Approximate values: calculated results with some random noise added.

The short answer is that the approximate HSE06 association energy (Vac_Al^{3-} + Vac_O^{2+} ⇌ (Vac_Al–Vac_O)^{-}, energy released on pairing) for a vacancy of Al next to a vacancy of O in rhombohedral LaAlO3 (R-3c) is 2.05 eV.
For the Sr_La-Zr_La associate in hexagonal La2O3 (remark: the host may rearrange around Sr_La–Zr_La(-1)), the ε(0/−) − Ev expected from approximate HSE06 is about 4.4 eV.
Method: approximate HSE06; property: solute segregation energy ΔE_seg referenced to a bulk-like site in Si; structure: the F interstitial at the interface between the Si layer and the underlying Si0.75Ge0.25(001) (1.66×10¹⁴ per cm²) (remark: the alloy is an ordered stand-in); value: -0.02 eV.
Q: What is the approximate HSE06 metastable ε(+/0) − Ev for the Vac_O-Vac_O associate in α-quartz GeO2? A: 2.3 eV.
Within approximate r2SCAN, the 3D migration energy Em (upper bound) for Co_i migration in hexagonal La2O3 (singly positive, unpaired electrons: 2) comes to about 1.5 eV.
Property: ΔE_seg per defect; system: a Σ5(210) copper grain boundary with sulfur occupying interstitial position 1; approximate r2SCAN (Ansatz, on a learned potential's structure, mesh ang: 32) value: -1.10 eV.
For W on Hf's site next to interstitial O in HfZrO4 (Pc, an ordered alloy), we find the approximate PBE0 association energy (W_Hf^{+} + O_i^{2-} ⇌ (W_Hf–O_i)^{-}, energy released on pairing) to be 0.57 eV.
Note on Ba on Hf's site next to Sc on Hf's site in monoclinic HfO2 (P21/c) (remark: the host may rearrange around Ba_Hf–Sc_Hf(-1)): ε(−/3−) − Ev with approximate r2SCAN is about 1.2 eV.
For C in place of Ge or Si at the interface of Si0.75Ge0.25 on Si(001) (0.42×10¹⁴ per cm²) (remark: the alloy is an ordered stand-in), the interface segregation energy with respect to a bulk-like site in Si0.75Ge0.25 at the approximate r2SCAN level of theory is -0.1 eV.
With exchange and correlation described by approximate r2SCAN, the lowest energy found at a separation of 4.81 Å relative to the nearest-neighbor pair (charge state +1) for the Al_Zr-Vac_O associate in baddeleyite (ZrO2) is 0.82 eV.
